Within ML-r²SCAN, Ca4Ga2Ge5 (space group P2/m) is found to have a density of states at the Fermi level with spin-orbit coupling of 0.284 per eV per atom. AsRh2Sb (space group Pmma) was studied in ML-r²SCAN, where its density of states at the Fermi level with spin-orbit coupling equals 0.483 per eV per atom. Hf2AgMg (space group P4/mmm) was studied in ML-r²SCAN, where its density of states at the Fermi level with spin-orbit coupling equals 0.75 per eV per atom. B6Hf24N3TeZr2 (space group Fm-3m) was studied in ML-r²SCAN, where its density of states at the Fermi level with spin-orbit coupling equals 0.69 per eV per atom.